3C-silver, Sn in dilute solid solution | ML-DFT (r2SCAN) | heat of solution from its element: 0.04 eV
omega-titanium, Si in dilute solid solution | ML-DFT (r2SCAN) | heat of solution from its element: -1.32 eV
Ni [Fm-3m], dilute Bi solute | ML-DFT (r2SCAN) | heat of solution from its element: 1.80 eV
bismuth [R-3m, no. 166], Co in dilute solid solution | ML-r2SCAN+rVV10 | heat of solution from its element: 2.28 eV